Estimated by a model fitted to DFT

## cubic TaC (100) with a face-centered cubic Rh (110) overlayer
ML-predicted r2SCAN+rVV10 results
interfacial work of separation: 3.51 J/m^2